TiAl(101) on ReO3(110) (rhenium trioxide structure) by ML-r²SCAN+rVV10 (remark: this method failed a lab check) -> work of separation 3.61 J m⁻²
LaRh/amorphous ZrO2, with 2 O/nm² at the interface by ML-r²SCAN (remark: a learned potential made the glass; this method failed a lab check) -> effective work function 3.55 eV
Ba3FeMoPd3O10 in Fm-3m by ML-r²SCAN -> shear modulus of elasticity 67 GPa
PtTc on amorphous HfO2 by ML-r²SCAN (remark: a learned potential made the glass) -> unrelaxed work of separation 2.19 J m⁻²
amorphous B2O3–SiO2 (60 mol% B2O3, 40 mol% SiO2) by ML-r²SCAN+rVV10 (remark: a learned potential made the glass) -> Young's modulus 31.8 GPa
BaZnO2 (10-10)/SrTiO3 (110) junction by ML-r²SCAN+rVV10 with HSE06 band edges -> band offset VBM(BaZnO2) − VBM(SrTiO3) 0.21 eV
LiCrO2 in R-3m by ML-r²SCAN+U and HSE06 -> ε_s 12.7
Ra2ZrGeO6 in Fm-3m by ML-r²SCAN -> electronic dielectric permittivity ε_el (r2SCAN meta-GGA) 4.62
TiCu5In2 in P4/mmm by ML-r²SCAN -> estimated band gap 0.00 eV
BeSe in F-43m, Be migration by the interstitial mechanism, charge: 2, path: the easiest by ML-HSE06 on a learned potential's paths -> migration energy barrier 0.57 eV
Ca(N3)2 in Fddd, Li on Ca's site by ML-HSE (remark: further charges may be stable) -> (0/-) defect level above the top of the valence band 0.94 eV
amorphous SiO2–SrO–MgO (53 mol% SiO2, 41 mol% SrO, 6 mol% MgO) by ML-r²SCAN (remark: a learned potential made the glass) -> formation energy -3.12 eV per atom